Estimated by a model fitted to DFT

surrogate r2SCAN+rVV10 predicts that the Ag2MoO4(110)/ThSe2(100) interface has a work of separation of 1.55 J/m². surrogate r2SCAN+rVV10 predicts that the TiAl3(101)/Sb2Te2Se(0001) interface (remark: this method failed a lab check: work of separation) has a work of separation of 1.65 J/m². surrogate r2SCAN+rVV10 predicts that the Ga(001)/NbRu(111) interface has a work of separation of 3.88 J/m². surrogate r2SCAN+rVV10 gives the TiB2(10-12)/AgGaTe2(110) interface (remark: this method failed a lab check: work of separation) a work of separation of 1.96 J/m². surrogate r2SCAN+rVV10 gives the Cs(110)/δ-NbN(100) interface a work of separation of 0.54 J/m². surrogate r2SCAN+rVV10 predicts that the MoC(10-10)/CuAu3(111) interface has a work of separation of 2.66 J/m². surrogate r2SCAN+rVV10 predicts that the Ta(100)/InGaAs2(001) [zincblende (100)] interface (remark: this method failed a lab check: work of separation) has a work of separation of 3.09 J/m². surrogate r2SCAN+rVV10 predicts that the K2PtS2(011)/RbLuO2(10-14) interface has a work of separation of 0.45 J/m². surrogate r2SCAN+rVV10 gives the K2PtS2(001)/Zn3Mo2O9(10-2) interface a work of separation of 0.6 J/m². surrogate r2SCAN+rVV10 gives the Zr5Te6(10-10)/TbPO4(100) interface (remark: this method failed a lab check: work of separation) a work of separation of 0.67 J/m². surrogate r2SCAN+rVV10 predicts that the Mg2Ge(110)/KErTe2(10-14) interface has a work of separation of 0.86 J/m². surrogate r2SCAN+rVV10 predicts that the HfRu(100)/Ta2C(0001) interface has a work of separation of 5.74 J/m². surrogate r2SCAN+rVV10 predicts that the Cu3TaTe4(110)/ZnSnAs2(110) interface has a work of separation of 0.69 J/m². surrogate r2SCAN+rVV10 predicts that Fm-3m Na2O(111) on C2221 Y3TaO7(110) has a work of separation of 0.95 J/m². surrogate r2SCAN+rVV10 gives the ZnGa2O4(110)/Ba2BiSbO6(11-20) interface a work of separation of 1.94 J/m². surrogate r2SCAN+rVV10 predicts that the SmRh(111)/Mo(111) interface has a work of separation of 4.09 J/m². surrogate r2SCAN+rVV10 predicts that the CuSe2(010)/ScNiBi(110) interface (remark: this method failed a lab check: work of separation) has a work of separation of 1.57 J/m². surrogate r2SCAN+rVV10 predicts that the TiW(100) [bcc (100)]/TbAs(100) interface has a work of separation of 2.46 J/m². surrogate r2SCAN+rVV10 gives Fd-3m SrPd2(100) on Pbam Ru5Si3(010) a work of separation of 2.94 J/m². surrogate r2SCAN+rVV10 gives P-3m1 Ta2C(0001) on P6/mmm TiB2(0001) a work of separation of 7.89 J/m². surrogate r2SCAN+rVV10 predicts that P4/mbm Nb3Si2(110) on P-4m2 AlInP2(100) [zincblende (110)] (remark: this method failed a lab check: work of separation) has a work of separation of 2.74 J/m². surrogate r2SCAN+rVV10 predicts that the ZrPtGe(100)/BaMoO4(112) interface (remark: this method failed a lab check: work of separation) has a work of separation of 2.38 J/m². surrogate r2SCAN+rVV10 gives the HfO2(010) [Pbca]/BaF2(111) interface a work of separation of 1.53 J/m². surrogate r2SCAN+rVV10 gives the Sr2NI(10-14)/tetragonal BaTiO3(210) interface a work of separation of 2.15 J/m².